{"formula": "amorphous Si70Ta17La13 oxide", "xc": "an ML model of a learned potential", "specific mass [g cm⁻³]": 3.6}